Surrogate-model predictions for known or invented materials (not first-principles results):

Cs4Li3CuSe2S2 in P-4m2, (111) surface, from the bulk band edges; ML-HSE06 hybrid DFT; ionization energy: 3.2 eV
GaSI in Pca2_1, No. 29; ML-r2SCAN+rVV10; m_h*: 1.8 m0
GaSi4H3Se in P21/m, Se vacancy; an ML model of the study of a defect (r2SCAN, against HSE06's band edges) (remark: further charges may be stable); defect formation energy (DFE) with E_F at the center of the band gap, under defect-favoring growth conditions: 1.9 eV
LaRe4Ge2 in Pnnm, (001) surface; ML-RPBE; DFT (RPBE) adsorption energy for C*: 1.9 eV
stack with a mixed oxide of germanium (75%) and tungsten (25%) between amorphous SiO2 and amorphous HfO2; ML-r2SCAN meta-GGA (remark: a learned potential made the glass; this method failed a lab check; the HfO2 is largely crystalline); threshold voltage shift: -0.16 V
LuB6O12H3 in R3c, No. 161; ML-r2SCAN meta-GGA (remark: without LO-TO splitting); highest phonon wavenumber at q = 0 (without LO–TO splitting): 3641 1/cm
TiN(001) bonded to Ti-terminated Ti2GaC(0001); ML-r2SCAN+rVV10 (remark: this method failed a lab check); work of separation: 3.0 J m⁻²
Cs6Na7 in P63/mmc, (21-30) surface; ML-r2SCAN+rVV10; electron work function: 2.1 eV
amorphous Ag16Ti20Te64; ML-r2SCAN with HSE06's shift (remark: a learned potential made the glass; this method failed a lab check); estimated Tauc band gap: 0.8 eV
Re4TlRb3Te10 in R3, No. 146, Re interstitial migration, ion charge: 2, path: the easiest; ML-r2SCAN on a learned potential's paths; migration barrier: 0.9 eV
Co2BeSe4 in Fd-3m, No. 227, Be self-interstitial (Be_i), Δμ at the growth limit of lowest defect ΔH_f; ML-r2SCAN with HSE06 band edges (remark: further charges may be stable); energy of defect formation with the Fermi level at the gap centre: 2.4 eV
amorphous P21Si31Zr48; ML-r2SCAN meta-GGA (remark: a learned potential made the glass); E_form: -0.8 eV/atom
amorphous Hf71Si29 oxide; ML-r2SCAN with HSE06's shift (remark: a learned potential made the glass; this method failed a lab check); estimated Tauc band gap: 5.7 eV
amorphous Ge0.49Zr0.39Hf0.12O2; ML-r2SCAN+rVV10 (remark: a learned potential made the glass); density (d): 5.3 g cm⁻³
HfSe2 monolayer on a NiTe2 electrode; ML-r2SCAN+rVV10 with HSE06 band edges (remark: this method failed a lab check); n-SBH: 0.2 eV
SnIn5Sc6 in Immm, No. 71; ML-r2SCAN meta-GGA; estimated E_g: 0.0 eV